crystal & space group & method & result \\
\hline
YAl2(BO3)2(OH)3 & No. 12 & ML-r2SCAN+rVV10 and HSE06 & electronic contribution to the dielectric constant 2.83 \\
Tl2CuTaTe4 & No. 70 & ML-r2SCAN & r2SCAN high-frequency relative permittivity 9.7 \\
SrSO4 & No. 62 & ML-HSE06 & electronic contribution to the dielectric constant 2.59 \\
Ge3N4 & P31c & ML-r2SCAN & r2SCAN high-frequency relative permittivity 4.78 \\
ordered ZnSe0.2S0.8 & No. 119 & ML-r2SCAN and r2SCAN+rVV10 & electronic contribution to the dielectric constant 5.62 \\
HfTiMoO7 & P21/m & ML-HSE06 & electronic contribution to the dielectric constant 4.43 \\
CuBe2AlTe4 & No. 82 & ML-r2SCAN & r2SCAN high-frequency relative permittivity 7.73 \\
MgBeSn2As4 & No. 82 & ML-HSE06 & electronic contribution to the dielectric constant 10.4 \\
Zr6TiGeO16 & No. 148 & ML-LDA & electronic contribution to the dielectric constant 5.24 \\
NbVO5 & No. 62 & ML-r2SCAN & r2SCAN high-frequency relative permittivity 4.71 \\
Zn8O21 & No. 2 & ML-HSE06, on the structure from r2SCAN & electronic contribution to the dielectric constant 3.21 \\
Ca3Ga4O9 & No. 35 & ML-r2SCAN & electronic contribution to the dielectric constant 3.27 \\
Ba2AlNbS6 & P1 & ML-HSE06 & electronic contribution to the dielectric constant 6.00 \\
Yb4GeBi7S16 & No. 63 & ML-r2SCAN & r2SCAN high-frequency relative permittivity 11.7 \\
MoO3·H2O & P-1 & ML-r2SCAN & r2SCAN high-frequency relative permittivity 3.40 \\
BaHfS3 & No. 221 & ML-HSE06 & electronic contribution to the dielectric constant 7.16 \\